Rough figures, taken from calculations and perturbed at random.

The binding energy (positive if they attract) (between neutral defects) obtained with approximate DFT-HSE06 for the fluorine-aluminum pair (F$_\text{i}$–Al$_\text{Zr}$) in monoclinic ZrO$_2$ (P2$_1$/c) (remark: Al_Zr–F_i(0) can rearrange into a lower defect; Al_Zr–F_i can rearrange into a lower defect; the host may rearrange around F_i(0); F_i can rearrange into a lower defect) is about 1.88 eV.
The approximate r2SCAN+rVV10 with HSE06 band edges prediction for the hole barrier from the lower sheet into the upper of WTe2 on HfSe2 (remark: unreliable, as it has next to no gap; this method failed a lab check: barrier for holes) is -1.2 eV.
For the binding energy (positive if they attract) (between neutral defects) of F on O's site next to a vacancy of La in hexagonal La2O3 (P-3m1) (remark: the host may rearrange around F_O–v_La(0); F_O–v_La can rearrange into a lower defect; a level of F_O(0) may be missing; the host may rearrange around v_La(0)), approximate DFT-HSE06 yields 4.81 eV.
The approximate dielectric-dependent hybrid+SOC functional places the hole barrier from the first layer into the second for the interface of La$_x$Y$_{1-x}$ScO$_3$ (x = 0.5) with LaAl$_x$Sc$_{1-x}$O$_3$ (x = 0.5), coherently strained to (001)-oriented La$_{0.5}$Y$_{0.5}$ScO$_3$ at 0.0 eV.
For the energy relative to the main interface site (in place of Ge, in the second atomic layer of Ge) for Tl in place of Ge or Si at the interface of Ge on Si0.25Ge0.75(001) (1.59×10¹⁴ per cm²) (remark: the alloy is an ordered stand-in), the approximate DFT-r2SCAN value is about 0.00 eV.
